Estimated by a model fitted to DFT

wurtzite aluminum nitride, complex of Fe at the Al position and P at the N position | estimated HSE06 (remark: shallow levels aren't counted) | (-/0) thermodynamic transition level above the valence band edge 3.39 eV
diamond cubic silicon, complex of I on a lattice site and Sn on a lattice site | ML-HSE06 (remark: shallow levels aren't counted) | (+/2+) thermodynamic transition level above the valence band edge 0.65 eV
monoclinic hafnia (space group P21/c, no. 14), complex of Ba at the Hf position and a C interstitial defect | surrogate HSE06 (remark: shallow levels aren't counted) | (-/0) thermodynamic transition level above the valence band edge 3.38 eV
β-silicon nitride (space group P63/m, no. 176), complex of Ga at the Si position and Hf at the Si position | ML-estimated HSE06 | E_bind (positive means attraction) for (Ga_Si–Hf_Si)[3-] formed from Ga_Si[-] + Hf_Si[2-] -0.88 eV
monoclinic IGZO (InGaZnO4) (space group P2/m, no. 10), complex of Be at the Ga position and Ta at the In position, an ordered alloy | ML-estimated HSE06 | E_bind (positive means attraction) for (Be_Ga–Ta_In)[2+] formed from Be_Ga[0] + Ta_In[2+] 0.11 eV
bixbyite In2O3 (space group Ia-3), Li on In's site next to interstitial H | ML-HSE06 | E_bind (positive means attraction) for (Li_In–H_i)[2+] formed from Li_In[+] + H_i[+] 0.47 eV
hexagonal boron nitride, complex of Lu at the B position and a N vacancy defect | ML-predicted HSE06 | E_bind (positive means attraction) for (Lu_B–Vac_N)[-] formed from Lu_B[0] + Vac_N[-] 4.14 eV
rutile germania (space group P42/mnm, no. 136), complex of Fe at the Ge position and Lu at the Ge position | ML-estimated HSE06 (remark: shallow levels aren't counted) | (-/0) thermodynamic transition level above the valence band edge 1.17 eV
2H-molybdenum disulphide, complex of Mg at the Mo position and O at the S position | ML-predicted HSE06 | E_bind (positive means attraction) for Fermi energy at the valence band edge 0.86 eV
bixbyite scandia, Vac_Sc-mediated Hf_Sc diffusion, -2 charge state | ML-r2SCAN | migration barrier 3.01 eV
orthorhombic disilicon dinitride oxide, I interstitial migration, +1 charge state | ML-estimated HSE06 | migration barrier 0.76 eV
rhombohedral LAO (space group R-3c, no. 167), complex of Si at the Al position and a N interstitial defect | ML-estimated HSE06 (remark: shallow levels aren't counted) | (3+/4+) thermodynamic transition level above the valence band edge 0.49 eV
cubic indium phosphide (space group F-43m, no. 216), complex of Al at the In position and P on the In site | ML-HSE06 | E_bind (positive means attraction) for Fermi energy at mid-gap -0.03 eV
zircon-type hafnium silicate, complex of Be at the Si position and Mo at the Hf position | estimated HSE06 | E_bind (positive means attraction) for (Be_Si–Mo_Hf)[2-] formed from Be_Si[2-] + Mo_Hf[0] 0.23 eV
zinc-blende GaSb (space group F-43m), Hf on Ga's site next to interstitial H | ML-HSE06 | E_bind (positive means attraction) for Fermi energy at the conduction band edge 0.72 eV
α-aluminum oxide, complex of Fe at the Al position and Hf at the Al position | estimated HSE06 (remark: shallow levels aren't counted) | (-/0) thermodynamic transition level above the valence band edge 6.62 eV
hexagonal gallium nitride, complex of As at the N position and F at the N position | ML-estimated HSE06 | E_bind (positive means attraction) for Fermi energy at mid-gap 0.21 eV
monoclinic zirconium dioxide, complex of C at the O position and an O self-interstitial | ML-predicted HSE06 | E_bind (positive means attraction) for (C_O–O_i)[4+] formed from C_O[4+] + O_i[0] 4.41 eV
cubic yttria (space group Ia-3, no. 206), complex of Be at the Y position and a Li interstitial defect | estimated HSE06 (remark: shallow levels aren't counted) | (0/+) thermodynamic transition level above the valence band edge 0.99 eV
ZrSiO4 (space group I41/amd), Fe on Zr's site next to interstitial Si | estimated HSE06 (remark: shallow levels aren't counted) | (0/2+) thermodynamic transition level above the valence band edge 3.99 eV
2H-WS2 (space group P63/mmc), Hf on W's site next to Sn on W's site | ML-predicted HSE06 | E_bind (positive means attraction) for neutral defects 0.14 eV
cubic diamond (carbon), complex of B on a lattice site and Bi on a lattice site | estimated HSE06 (remark: shallow levels aren't counted) | (0/+) thermodynamic transition level above the valence band edge 0.89 eV
4H-silicon carbide, complex of Ru at the Si position and a C self-interstitial | estimated HSE06 | E_bind (positive means attraction) for Fermi energy at the valence band edge -0.7 eV
β-gallium(III) oxide, complex of In at the Ga position and a Mn interstitial defect | surrogate HSE06 (remark: shallow levels aren't counted) | (2+/3+) thermodynamic transition level above the valence band edge 1.3 eV